trigonal BaCa2Bi2 (P-3m1), at 300 K by ML-r2SCAN meta-GGA => percentage contribution of four-phonon processes to the scattering of heat-carrying phonons 10.1
triclinic HgGa2Te2S2 (P1), at 300 K by ML-r2SCAN+rVV10 => percentage contribution of four-phonon processes to the scattering of heat-carrying phonons 18.5
Ba2NiTh4O10Cl2 (P-1), at 300 K by ML-r2SCAN+U => percentage contribution of four-phonon processes to the scattering of heat-carrying phonons 10.0
Rb3PaGe2O8 (P-3m1), at 300 K by ML-r2SCAN meta-GGA => percentage contribution of four-phonon processes to the scattering of heat-carrying phonons 23.5
Ca2Cd2P2S (Fd-3m), at 300 K by ML-r2SCAN+rVV10 => percentage contribution of four-phonon processes to the scattering of heat-carrying phonons 8.5
monoclinic PoI (C2/m), at 300 K by ML-r2SCAN+rVV10 => percentage contribution of four-phonon processes to the scattering of heat-carrying phonons 15.6
orthorhombic Sr3MnO4 (Pmn2_1), at 300 K by ML-r2SCAN meta-GGA => percentage contribution of four-phonon processes to the scattering of heat-carrying phonons 6.9
tetragonal CsCuF3 (I4/mcm), at 300 K by ML-r2SCAN meta-GGA => percentage contribution of four-phonon processes to the scattering of heat-carrying phonons 12.4
Ba6Ga4Sn7S12O10 (Imma), at 300 K by ML-r2SCAN meta-GGA => percentage contribution of four-phonon processes to the scattering of heat-carrying phonons 12.2
BaBiSe3 (C2/m), at 300 K by ML-r2SCAN+rVV10 => percentage contribution of four-phonon processes to the scattering of heat-carrying phonons 13.1
triclinic Hf7TiO16 (P1), at 300 K by ML-r2SCAN meta-GGA => percentage contribution of four-phonon processes to the scattering of heat-carrying phonons 5.8
Ag3FeP2O8 (C2/c), at 300 K by ML-r2SCAN+U => percentage contribution of four-phonon processes to the scattering of heat-carrying phonons 24.2